Surrogate-model predictions

compound & theory & remark & work of interfacial separation [J/m²] \\
\hline
Pm-3m PaIr3(111) on Fm-3m Cu(111) & ML-estimated r2SCAN+rVV10 & - & 3.62 \\
I4/mmm WSi2(101) on R-3 MgPdF6(0001) & ML-estimated r2SCAN+rVV10 & this method failed a lab check: work of separation & 4.4 \\
Pm-3m YB6(110) on Fd-3m MgRh2O4(100) & ML-estimated r2SCAN+rVV10 & this method failed a lab check: work of separation & 3.97 \\
YCu$_5$(10$\bar{1}$0) (P6/mmm)/HfSiS(001) (P4/nmm) interface & ML-estimated r2SCAN+rVV10 & - & 1.55 \\
Ni$_2$Si(001) (Pnma)/V$_2$AlC(0001) (P6$_3$/mmc) interface & ML-estimated r2SCAN+rVV10 & - & 4.85 \\
Ca$_2$Si(011) (Pnma)/AlSb(110) (F$\bar{4}$3m) interface & ML-estimated r2SCAN+rVV10 & - & 1.27 \\
MgCu$_2$(111) (Fd$\bar{3}$m)/Zn(0001) (P6$_3$/mmc) interface & ML-estimated r2SCAN+rVV10 & - & 2.46 \\
LuRh$_2$(111) (Fd$\bar{3}$m)/LaNi$_2$(111) (Fd$\bar{3}$m) interface & ML-estimated r2SCAN+rVV10 & - & 3.86 \\
TiAlN$_2$(001) (P4/mmm) [rock salt (100)]/Sr$_2$Nb$_5$O$_9$(001) (P4/mmm) interface & ML-estimated r2SCAN+rVV10 & - & 3.07 \\
TiAl$_3$(112) (I4/mmm)/Rb$_2$Se(111) (Fm$\bar{3}$m) interface & ML-estimated r2SCAN+rVV10 & this method failed a lab check: work of separation & 0.39 \\
Ru$_5$Si$_3$(110) (Pbam)/AlAs(110) (F$\bar{4}$3m) interface & ML-estimated r2SCAN+rVV10 & this method failed a lab check: work of separation & 2.79 \\
LaCuOS(102) (P4/nmm)/Ca$_3$Ti$_2$O$_7$(100) (Cmc2$_1$) interface & ML-estimated r2SCAN+rVV10 & - & 1.15 \\
Pm-3m LuPd(110) on R-3m NaScO2(10-14) & ML-estimated r2SCAN+rVV10 & this method failed a lab check: work of separation & 1.29 \\
Ca(100) (Fm$\bar{3}$m)/RuB$_2$(110) (Pmmn) interface & ML-estimated r2SCAN+rVV10 & - & 2.42 \\
Hf$_5$Ge$_3$(10$\bar{1}$1) (P6$_3$/mcm)/Ni$_3$S$_2$(21$\bar{3}$1) (R32) interface & ML-estimated r2SCAN+rVV10 & - & 3.28 \\
PtCoO$_2$(01$\bar{1}$2) (R$\bar{3}$m)/TiO(201) (C2/m) interface & ML-estimated r2SCAN+rVV10 & - & 2.98 \\